Learned estimates of DFT results for possibly hypothetical materials

ML-r2SCAN with HSE06 band edges run on K6Si2O7 (P2_1/c, No. 14), Ba_{K}, under the most favorable growth conditions for the defect (remark: further charges may be stable) finished: defect formation energy of the +1 charge state for E_F at the valence band edge = -3.19 eV